* tetragonal FePd$_2$Al (space group I4/mmm): ML-r2SCAN volume-normalized absorption cross section of a small nanosphere in water (700–1350 nm) 5.93 μm²/μm³
* orthorhombic Sc$_2$VIrAu$_2$Mn$_3$ (space group Amm2): ML-r2SCAN volume-normalized absorption cross section of a small nanosphere in water (700–1350 nm) 5.14 μm²/μm³
* Ac8AlZnGa3Ni3Ir4 (space group P21/m): ML-r2SCAN volume-normalized absorption cross section of a small nanosphere in water (700–1350 nm) 5.54 μm²/μm³
* monoclinic Ba$_2$Pd$_3$As$_2$ (space group P2$_1$/c): ML-r2SCAN volume-normalized absorption cross section of a small nanosphere in water (700–1350 nm) 6.72 μm²/μm³